ML estimates for materials that may not exist (not simulated directly).

With ML-DFT-r2SCAN, we obtain for Zn4MnTe5 (P3m1) an E(VB) − E(VB−1) in the spin channel of the valence-band maximum of 0.01 eV.

Calculations on Cs₂RuCl₂F₄ (P4̄m2) with ML-r2SCAN+rVV10 yield an E(VB) − E(VB−1) in the spin channel of the valence-band maximum of 0.56 eV.

With ML-r2SCAN+U, we obtain for AgRuFrF₆ (silver ruthenium francium fluoride) (P1) an E(VB) − E(VB−1) in the spin channel of the valence-band maximum of 0.44 eV.

Calculations on EuBO₃ (Pnma) with ML-r2SCAN+U yield an E(VB) − E(VB−1) in the spin channel of the valence-band maximum of 0.00 eV.

Calculations on Fr3Ce2YSe6 (C2/m) with ML-r2SCAN+rVV10 yield an E(VB) − E(VB−1) in the spin channel of the valence-band maximum of 0.87 eV.

Calculations on FeSc3O6 (P-6m2) with ML-r2SCAN+U yield an E(VB) − E(VB−1) in the spin channel of the valence-band maximum of 0.01 eV.

Calculations on CsNpOCl₄ (C2/m) with ML-r2SCAN+rVV10 yield an E(VB) − E(VB−1) in the spin channel of the valence-band maximum of 0.19 eV.

With ML-r2SCAN+U, we obtain for NiCr₂HfO₆ (nickel chromium hafnium oxide) (R3) an E(VB) − E(VB−1) in the spin channel of the valence-band maximum of 0.00 eV.

With ML-r2SCAN+rVV10, we obtain for Cr₈TiMo₇F₄₈ (chromium titanium molybdenum fluoride) (R3̄) an E(VB) − E(VB−1) in the spin channel of the valence-band maximum of 0.01 eV.

Calculations on InCo2BP2O10 (P21/m) with ML-r2SCAN+U yield an E(VB) − E(VB−1) in the spin channel of the valence-band maximum of 0.00 eV.

Calculations on LaCoAuS3 (Cmcm) with ML-DFT-r2SCAN yield an E(VB) − E(VB−1) in the spin channel of the valence-band maximum of 0.05 eV.

With ML-r2SCAN+U, we obtain for LaVAu₂O₅ (lanthanum vanadium gold oxide) (I4̄2d) an E(VB) − E(VB−1) in the spin channel of the valence-band maximum of 0.09 eV.